Predictions of a model fitted to DFT:

With ML-DFT-HSE06, we obtain for Pt6NbV7S26 in P-3 an estimated bandgap energy of 0.32 eV.
Calculations on TlP₄O₆Br in P1, triclinic with ML-DFT-HSE06 yield an estimated bandgap energy of 4.54 eV.
Calculations on Na₈Tl₄Pb₃Se₉ (sodium thallium lead selenide) in Fddd, orthorhombic with ML-r2SCAN+rVV10 yield a hole eff. mass of 0.60 mₑ.
Calculations on Pt with Fe in solid solution (800 K) with ML-DFT-r2SCAN yield a ΔG_seg (bulk → GB) of 0.09 eV.
With ML-r2SCAN with HSE06 band edges, we obtain for a Li atom occupying a Mg lattice site (Li_{Mg}) in magnesium orthosilicate in Pnma, orthorhombic (remark: further charges may be stable) a trap level E_t − E_v (0/−1) of 1.85 eV.
With ML-DFT-HSE06, we obtain for Re₂Te₃S in P-1, triclinic a ΔE_f of -0.29 eV per atom.
Calculations on Ba₂YCoO₅ (barium yttrium cobalt oxide) in P2₁/c, monoclinic with ML-r2SCAN+U yield a G of 39.5 GPa.
Calculations on BaAl₂O₄(10-10) (P6₃22) deposited on Al₄SiC₄(10-10) (P6₃mc) with ML-r2SCAN+rVV10 (remark: this method failed a lab check) yield a work of separation per unit area of 2.39 J m⁻².